HfW$_2$ (110)/La$_2$Hf$_2$O$_7$ (110) interface | ML-r2SCAN+rVV10 with HSE06 band edges (remark: this method failed a lab check) | n-type Schottky barrier height 1.78 eV
ZrSe$_2$ (0001)/Na$_3$P (0001) interface | ML-r2SCAN+rVV10 with HSE06 band edges | valence band offset ΔE$_v$ (positive if lower in the substrate) -0.30 eV